Surrogate-model predictions

| Crystal | Method | Remark | W_sep [J/m²] |
|---|---|---|---|
| CrSi2-type NbGe2(0001)/hexagonal Na3P(10-10) stack | ML-r2SCAN+rVV10 | this method failed a lab check: work of separation | 1.07 |
| orthorhombic VB(010)/B1 MgO(100) stack | ML-r2SCAN+rVV10 | this method failed a lab check: work of separation | 3.13 |
| matlockite-type BaHCl(001)/tetragonal Cu2CdSiTe4(001) stack | ML-r2SCAN+rVV10 | - | 0.36 |
| Cmcm CaTi2O4(001) on R-3m Bi(01-12) | ML-r2SCAN+rVV10 | - | 1.23 |
| face-centered cubic Al(110)/HfO2(010) [Pbca] stack | ML-r2SCAN+rVV10 | this method failed a lab check: work of separation | 1.61 |
| tetragonal FePt(001)/orthorhombic SiSe2(100) stack | ML-r2SCAN+rVV10 | this method failed a lab check: work of separation | 2.07 |
| orthorhombic CuSe2(001)/t-ZrO2(101) stack | ML-r2SCAN+rVV10 | this method failed a lab check: work of separation | 0.67 |
| tetragonal WSi2(110)/orthorhombic Nb2B3(111) stack | ML-r2SCAN+rVV10 | - | 3.67 |
| loellingite FeAs2(010)/trigonal BaSb2O6(10-11) stack | ML-r2SCAN+rVV10 | - | 0.99 |
| P-62m TaN(10-10) on Pnma PtGe(011) | ML-r2SCAN+rVV10 | - | 2.79 |
| LiTaO3(11−20) (lithium niobate type) covered by Sb(0001) | ML-r2SCAN+rVV10 | this method failed a lab check: a work of adhesion's change between two substrates | 0.34 |
| Pm-3m TlCl(100) on Fm-3m KCl(100) | ML-r2SCAN+rVV10 | - | 0.17 |
| chalcopyrite-type ZnSnSb2(110)/cubic FeSi(110) stack | ML-r2SCAN+rVV10 | - | 2.01 |
| full-Heusler Co2FeAl(100)/cubic HgF2(110) stack | ML-r2SCAN+rVV10 | this method failed a lab check: work of separation | 3.7 |
| I-4 ZnIn2Te4(001) on C2/c Nb2O5(001) | ML-r2SCAN+rVV10 | - | 0.32 |
| β-BaCu4S3(011)/hexagonal YSF(10-10) stack | ML-r2SCAN+rVV10 | - | 0.81 |